# Learned estimates of DFT results for possibly hypothetical materials (not calculations)

At the ML-r2SCAN meta-GGA level, a neutral Au vacancy in Au2C (Fd-3m) (Au-rich) shows a defect formation enthalpy ΔH<sub>f</sub> of 0.8 eV.
According to ML-r2SCAN meta-GGA, BaAlInTe2S2 (C2) has a hole effective mass m<sub>p</sub>* of 0.8 m_e.
At the ML-r2SCAN+rVV10 level, orthorhombic NaLiAg<sub>2</sub>Cl<sub>4</sub> (Pmn2<sub>1</sub>) shows a m<sub>e</sub>* of 0.4 m_e.
At the ML-r2SCAN meta-GGA level, tetragonal Sr<sub>3</sub>IrO<sub>5</sub> (P4/mmm) shows an enthalpy of formation of -2.3 eV atom⁻¹.
At the ML-r2SCAN meta-GGA level, orthorhombic MgZr<sub>3</sub>Zn<sub>2</sub>Ni<sub>8</sub>Rh (Pmmm) shows an incompressibility of 166 GPa.
According to ML-r2SCAN+rVV10, Sb(0001) on LiNbO<sub>3</sub>(11−20) (remark: this method failed a lab check) has an ideal work of separation of 0.3 J/m^2.
At the ML model of the study of adsorption in HSE06 (starting from r2SCAN+rVV10's structures) level, a (011)-oriented monoclinic Tl<sub>2</sub>InTaS<sub>5</sub> surface (Cc) shows a HSE06-calculated sulfur adsorption energy ΔE_S of 0.5 eV.
According to an ML model of a dielectric-dependent hybrid + spin-orbit coupling, the LaAlO<sub>3</sub>–NaSbO<sub>3</sub> heterointerface on a (001) NaTaO<sub>3</sub> substrate (remark: this method failed a lab check) has a valence band offset ΔE<sub>v</sub> (positive if lower in NaSbO<sub>3</sub>) of 0.8 eV.